Predictions of a model fitted to DFT for materials that may not exist

1. orthorhombic Ir2RuY5 (Pbam, No. 55): ML-r2SCAN Drude plasma frequency 2.50 eV
2. tetragonal Ir4Mg2Sc2B (I4/mmm, No. 139): ML-r2SCAN Drude plasma frequency 3.84 eV
3. monoclinic Bi2Zn12Sc5Mg10Ca4 (C2/m, No. 12): ML-r2SCAN Drude plasma frequency 2.75 eV
4. rhombohedral GaNbBa3N3 (R3m, No. 160): ML-r2SCAN+rVV10 Drude plasma frequency 2.23 eV
5. orthorhombic InNb6Y (Pmm2, No. 25): ML-r2SCAN Drude plasma frequency 3.30 eV
6. tetragonal SnCo2YP (I4mm, No. 107): ML-r2SCAN Drude plasma frequency 3.86 eV
7. ScRhCuSn (F-43m): ML-r2SCAN Drude plasma frequency 4.57 eV
8. orthorhombic Hf4LaN6 (Cmcm, No. 63): ML-r2SCAN Drude plasma frequency 2.83 eV
9. tetragonal Rh5Mg2B2Sb (P4/mbm, No. 127): ML-r2SCAN Drude plasma frequency 3.17 eV
10. monoclinic GaIr2Ba3 (C2/m, No. 12): ML-r2SCAN Drude plasma frequency 1.92 eV
11. La18Cu4Sn17Rh15 (Pbam): ML-r2SCAN Drude plasma frequency 1.82 eV
12. monoclinic In2TiGe (Pc, No. 7): ML-r2SCAN Drude plasma frequency 3.42 eV
13. hexagonal SiRhSr4 (P6_3/mmc, No. 194): ML-r2SCAN, from the Fermi surface average plasma frequency 2.14 eV
14. V2MnAl (Immm): ML-r2SCAN Drude plasma frequency 3.16 eV
15. orthorhombic InRu2Mg2 (Cmmm, No. 65): ML-r2SCAN Drude plasma frequency 3.92 eV
16. orthorhombic Zn2Ag10Ca (Fmmm, No. 69): ML-r2SCAN r2SCAN plasma frequency 5.97 eV
17. tetragonal Au5TcCuTl5Hf8 (I4/mcm, No. 140): ML-r2SCAN Drude plasma frequency 2.35 eV
18. trigonal SnPd2Se3 (P-3m1, No. 164): ML-r2SCAN Drude plasma frequency 3.44 eV
19. tetragonal Bi5In2Ta2Am5O4 (I4/mmm, No. 139): ML-r2SCAN Drude plasma frequency 2.03 eV
20. tetragonal AlGa3Au4Ba2 (P-4m2, No. 115): ML-r2SCAN Drude plasma frequency 4.26 eV
21. LiYC3Te2 (Fm-3m): ML-r2SCAN Drude plasma frequency 2.43 eV
22. tetragonal SnAg2Ba5 (I4/mcm, No. 140): ML-r2SCAN Drude plasma frequency 1.54 eV
23. La3Ru2Pd (P4/mmm): ML-r2SCAN Drude plasma frequency 3.90 eV
24. orthorhombic Ru2CoO6 (Cmmm, No. 65): ML-r2SCAN+U Drude plasma frequency 1.53 eV
25. monoclinic Eu5O10Se2F3 (C2/m, No. 12): ML-r2SCAN Drude plasma frequency 0.27 eV
26. cubic AlAuPtHf (F-43m, No. 216): ML-r2SCAN Drude plasma frequency 5.47 eV
27. Ge4FeRu5 (P4/mmm): ML-r2SCAN Drude plasma frequency 4.44 eV
28. rhombohedral Bi6BaP9 (R3m, No. 160): ML-r2SCAN+rVV10 Drude plasma frequency 1.93 eV
29. tetragonal SnY3La6Sr2O7 (I4/mmm, No. 139): ML-r2SCAN Drude plasma frequency 2.83 eV
30. Ca5Y35V32 (Cmce): ML-r2SCAN r2SCAN plasma frequency 1.27 eV
31. orthorhombic Ag4Er3Ge4 (Immm, No. 71): ML-r2SCAN Drude plasma frequency 3.05 eV
32. orthorhombic PtCo3NbTiMg3 (Pmmm, No. 47): ML-r2SCAN Drude plasma frequency 2.54 eV